Machine-learning estimates for real and hypothetical materials

ML-HSE06 run on MgAs4 (P41212, No. 92), substitutional Mo impurity at the As site (Mo_As) (remark: further charges may be stable) finished: transition level above valence band (+1/0) = 0.53 eV